## TiRh4Fe2Mg [P4/mmm, No. 123]
ML-DFT-r2SCAN results
net moment: 1.084 μB per atom

## BeNaB5O9 [P2_1/c, No. 14]
ML-r²SCAN + spin-orbit coupling results
conduction spin splitting coefficient α: 0.0000 eV Å

## Sn/SiGe(001)
ML-r²SCAN with HSE06 band edges results
remark: this method failed a lab check
hole barrier: 0.30 eV

## SnAgC2Se6 [C2, No. 5]
ML-r²SCAN+rVV10 results
cohesive energy with spin-orbit coupling: 3.70 eV/atom